Machine-learning estimates, not calculations

[estimated HSE06] α-quartz SiO2, Br_O substitutional defect as a nearest neighbour of Hf on the Si sublattice: pair binding energy for a Fermi level at the valence band's top = 0.94 eV
[surrogate HSE06] α-quartz GeO2 [P3121], P on O's site next to W on Ge's site: binding energy, neutral complex from neutral partners = 2.01 eV